# Output of a DFT surrogate

Calculations on the BiScO3/PbZr0.25Ti0.75O3 heterojunction, pseudomorphic on SrZrO3(001) with an ML model of a dielectric-dependent hybrid with spin–orbit coupling (remark: this method failed a lab check) yield a CBO (PbZr0.25Ti0.75O3 relative to BiScO3) of -0.69 eV.
Calculations on PbSnO3/BiGaO3 on CaZr0.5Ge0.5O3(001) with an ML model of a dielectric-dependent hybrid with spin–orbit coupling (remark: this method failed a lab check) yield a CBO (BiGaO3 relative to PbSnO3) of 0.55 eV.
Calculations on Y0.5Bi0.5ScO3/Ba0.5Sr0.5TiO3 on KNbO3(001) with an ML model of a dielectric-dependent hybrid with spin–orbit coupling (remark: this method failed a lab check) yield a CBO (Ba0.5Sr0.5TiO3 relative to Y0.5Bi0.5ScO3) of -1.59 eV.
Calculations on the AgNbO3/Sr0.5Pb0.5Hf0.5Ti0.5O3 heterojunction, pseudomorphic on LaAlO3(001) with an ML model of a dielectric-dependent hybrid with spin–orbit coupling (remark: this method failed a lab check) yield a CBO (Sr0.5Pb0.5Hf0.5Ti0.5O3 relative to AgNbO3) of 1.37 eV.
Calculations on the CaSnO3/Ba0.5Sr0.5Hf0.75Ti0.25O3 heterojunction, pseudomorphic on PbZr0.5Hf0.5O3(001) with an ML model of a dielectric-dependent hybrid with spin–orbit coupling (remark: this method failed a lab check) yield a CBO (Ba0.5Sr0.5Hf0.75Ti0.25O3 relative to CaSnO3) of 0.65 eV.
With an ML model of a dielectric-dependent hybrid with spin–orbit coupling, we obtain for the β-Al1.5Ga0.5O3/β-Al1.25Ga0.75O3 heterojunction, pseudomorphic on β-Al0.5Ga1.5O3(−201) (remark: this method failed a lab check) a CBO (β-Al1.25Ga0.75O3 relative to β-Al1.5Ga0.5O3) of -0.19 eV.
With an ML model of a dielectric-dependent hybrid with spin–orbit coupling, we obtain for La0.5Y0.5ScO3/KTaO3 on KTa0.75Sb0.25O3(001) (remark: this method failed a lab check) a CBO (KTaO3 relative to La0.5Y0.5ScO3) of -2.58 eV.
With an ML model of a dielectric-dependent hybrid with spin–orbit coupling, we obtain for LaInO3/BaSnO3 on KTaO3(001) (remark: this method failed a lab check) a CBO (BaSnO3 relative to LaInO3) of -2.15 eV.
Calculations on the SrSnO3/PbHf0.5Ge0.5O3 heterojunction, pseudomorphic on GdScO3(001) with an ML model of a dielectric-dependent hybrid with spin–orbit coupling (remark: this method failed a lab check) yield a CBO (PbHf0.5Ge0.5O3 relative to SrSnO3) of 0.10 eV.
Calculations on the AgNbO3/PbZrO3 heterojunction, pseudomorphic on BiScO3(001) with an ML model of a dielectric-dependent hybrid with spin–orbit coupling (remark: this method failed a lab check) yield a CBO (PbZrO3 relative to AgNbO3) of 1.20 eV.
With an ML model of a dielectric-dependent hybrid with spin–orbit coupling, we obtain for the SrHfO3/KTaO3 heterojunction, pseudomorphic on Ba0.5Sr0.5Hf0.75Ti0.25O3(001) (remark: this method failed a lab check) a CBO (KTaO3 relative to SrHfO3) of -2.34 eV.
Calculations on the LaAl0.25Lu0.75O3/KTaO3 heterojunction, pseudomorphic on K0.5Na0.5TaO3(001) with an ML model of a dielectric-dependent hybrid with spin–orbit coupling (remark: this method failed a lab check) yield a CBO (KTaO3 relative to LaAl0.25Lu0.75O3) of -3.17 eV.